Machine-learning estimates.

Bi2LaAlO6 (P21/c) | ML-HSE06 | high-frequency dielectric constant ε_∞: 5.5
cubic RbCuS (F4̄3m) | ML-r2SCAN | ε_∞ (r2SCAN): 3.8
CsRb2VSe4 (Pnma) | ML-r2SCAN | ε_∞ (r2SCAN): 4.3
Ca6AlP5 (P63/mcm) | ML-r2SCAN | high-frequency dielectric constant ε_∞: 7.0